According to ML-r²SCAN, the rhombohedral N4 Pu3 Sr1 (01-18) surface (R-3m) has a work function Φ of 2.2 eV.

At the ML-r²SCAN level, the hexagonal Ir1 La3 Pd2 (10-10) surface (P-6) shows a work function Φ of 2.6 eV.